# Predictions of a model fitted to DFT for materials that may not exist (not simulated directly)

* Ti3Lu on amorphous Al2O3 with 2 O/nm² between them: ML-r²SCAN (remark: a learned potential made the glass) unrelaxed work of separation 3.81 J/m²
* amorphous SiO2–crystalline TiMo interface: ML-r²SCAN (remark: a learned potential made the glass) unrelaxed work of separation 2.83 J/m²
* amorphous ZrO2–Ta3Y interface: ML-r²SCAN (remark: a learned potential made the glass) unrelaxed work of separation 3.78 J/m²
* IrSr on amorphous Al2O3 with 7 O/nm² between them: ML-r²SCAN (remark: a learned potential made the glass) unrelaxed work of separation 2.18 J/m²
* amorphous Al2O3–crystalline NiOs interface, with 2 interfacial O atoms per nm²: ML-r²SCAN (remark: a learned potential made the glass) unrelaxed work of separation 1.58 J/m²
* amorphous Al2O3–Al3Y interface, with 7 interfacial O atoms per nm²: ML-r²SCAN (remark: a learned potential made the glass) unrelaxed work of separation 2.61 J/m²
* amorphous ZrO2–crystalline V3NbC4 interface: ML-r²SCAN (remark: a learned potential made the glass) unrelaxed work of separation 1.39 J/m²
* largely disordered Al3Pt on amorphous Al2O3: ML-r²SCAN (remark: a learned potential made the glass) unrelaxed work of separation 2.14 J/m²
* amorphous ZrO2–largely disordered LaAl interface, with 4.5 interfacial O atoms per nm²: ML-r²SCAN (remark: a learned potential made the glass) unrelaxed work of separation 3.72 J/m²
* Al3Si on amorphous ZrO2: ML-r²SCAN (remark: a learned potential made the glass) unrelaxed work of separation 2.27 J/m²
* Sr3Co on amorphous Al2O3: ML-r²SCAN (remark: a learned potential made the glass) unrelaxed work of separation 2.37 J/m²
* crystalline Tc on amorphous Al2O3 with 4.5 O/nm² between them: ML-r²SCAN (remark: a learned potential made the glass) unrelaxed work of separation 1.71 J/m²
* amorphous HfO2–CoMg interface, with 7 interfacial O atoms per nm²: ML-r²SCAN (remark: a learned potential made the glass) unrelaxed work of separation 3.42 J/m²
* amorphous SiO2–Al3Pt interface: ML-r²SCAN (remark: a learned potential made the glass) unrelaxed work of separation 0.90 J/m²
* crystalline Nb3ScN4 on amorphous HfO2: ML-r²SCAN (remark: a learned potential made the glass) unrelaxed work of separation 2.00 J/m²
* Ta3Sr on amorphous HfSiO4: ML-r²SCAN (remark: a learned potential made the glass) unrelaxed work of separation 2.07 J/m²
* amorphous HfO2–crystalline HfN interface: ML-r²SCAN (remark: a learned potential made the glass) unrelaxed work of separation 2.78 J/m²
* Ta3Ag on amorphous HfO2: ML-r²SCAN (remark: a learned potential made the glass) unrelaxed work of separation 1.81 J/m²
* amorphous ZrO2–crystalline Zr3Hf interface: ML-r²SCAN (remark: a learned potential made the glass) unrelaxed work of separation 4.42 J/m²
* CdSc on amorphous HfO2: ML-r²SCAN (remark: a learned potential made the glass) unrelaxed work of separation 3.08 J/m²
* amorphous SiO2–Pt3Nb interface: ML-r²SCAN (remark: a learned potential made the glass) unrelaxed work of separation 0.66 J/m²
* amorphous Al2O3–OsPd interface: ML-r²SCAN (remark: a learned potential made the glass) unrelaxed work of separation 1.06 J/m²
* BaTa on amorphous SiO2: ML-r²SCAN (remark: a learned potential made the glass) unrelaxed work of separation 2.51 J/m²
* amorphous HfSiO4–crystalline CrNb interface, with 2 interfacial O atoms per nm²: ML-r²SCAN (remark: a learned potential made the glass) unrelaxed work of separation 2.08 J/m²
* amorphous Al2O3–AuCr interface, with 7 interfacial O atoms per nm²: ML-r²SCAN (remark: a learned potential made the glass) unrelaxed work of separation 2.16 J/m²
* largely disordered ScSr on amorphous ZrO2: ML-r²SCAN (remark: a learned potential made the glass) unrelaxed work of separation 4.28 J/m²
* amorphous HfO2–largely disordered Y3Ta interface, with 7 interfacial O atoms per nm²: ML-r²SCAN (remark: a learned potential made the glass) unrelaxed work of separation 3.63 J/m²
* amorphous ZrO2–Zr3Mg interface, with 4.5 interfacial O atoms per nm²: ML-r²SCAN (remark: a learned potential made the glass) unrelaxed work of separation 3.62 J/m²
* amorphous ZrO2–PtBe interface: ML-r²SCAN (remark: a learned potential made the glass) unrelaxed work of separation 2.68 J/m²
* largely disordered Tl3Ti on amorphous HfO2: ML-r²SCAN (remark: a learned potential made the glass) unrelaxed work of separation 1.29 J/m²
* amorphous ZrO2–crystalline Mo3ZrC4 interface: ML-r²SCAN (remark: a learned potential made the glass) unrelaxed work of separation 1.82 J/m²
* amorphous Al2O3–Sr3Mo interface, with 2 interfacial O atoms per nm²: ML-r²SCAN (remark: a learned potential made the glass) unrelaxed work of separation 2.60 J/m²